Machine-learning estimates, not calculations

At the ML-estimated r2SCAN level, interstitial Ge diffusion in Al2O3 [C2/m] (θ-phase, charge -2) shows a diffusion barrier of 0.61 eV.